Estimates, from a fitted model

For each compound: ML-estimated thermal conductivity [W/m·K]; ML-estimated average atomic volume [Å³ per atom]
Fe5 Ho3 O12 = 5.4, 11.79
Br0.99F0.01Cl = 1.06, 30.8
cubic Zr0.95Sc0.05C0.82 [Fm-3m] = 24.7, 13.87
Ir5 Pb1 Zn1 = 11.4, 15.44
YbMg2As2 = 3.57, 23.1
Cu8 Hf6 K3 = 18.5, 20.9
Al0.94Ga0.06N = 38.4, 10.52
Bi1 Pd1 Tm1 = 2.65, 23.7
Al1 Fe2 Mo1 = 19.4, 12.62
Cd8Sn3Ge = 22.6, 24.6
Te0.82Se0.18 = 1.29, 32.2
Al2 Cs2 O7 P2 = 1.81, 17.40
Cd2 O1 S1 = 6.8, 19.73
Li0.84Ag0.16InSe2 = 2.19, 25.2
Hf1 Na2 O6 W1 = 2.51, 12.16
cubic sodium antimonite [Fm-3m] = 2.78, 15.77
Lu2 Mn1 O4 = 4.82, 13.51
Ba5 Rh6 Se14 = 0.95, 24.0
tetragonal ZnSnP1.87As0.13 [I-42d] = 5.3, 22.8
Ag1 Cs1 Te1 = 0.75, 36.7
SrGd2Si3O10 [P21/m] = 2.05, 12.84
MgGe0.08Si0.92N2 = 15.7, 10.74
Ca0.804Cu0.2Mg0.982Fe0.011Mn0.003C2O6 = 4.98, 10.47
CdSb0.9Al0.1 = 1.26, 29.0
Pt2 Sn1 V1 = 7.5, 16.24
Cd2 Si1 = 7.4, 21.9
La0.94Ca0.06B6 = 91, 10.29
Al1 Pd1 Te1 = 15.6, 21.6
Sn0.09Ge0.91 = 7.0, 23.5
F3 K2 Na1 = 4.06, 16.71
Fe2 O13 Sn4 Sr2 = 3.95, 12.47
Cu1 Li1 Te1 = 2.01, 19.71